Rough figures, taken from calculations and perturbed at random

Formula  Symmetry  System  Functional  Charge-conserving binding energy for Sn_Hf(0) + Cu_i(+3) → Sn_Hf–Cu_i(+3) [eV]
monoclinic HfO2  P21/c  nearest-neighbor pair of interstitial copper and tin at a hafnium site  approximate HSE06  -0.04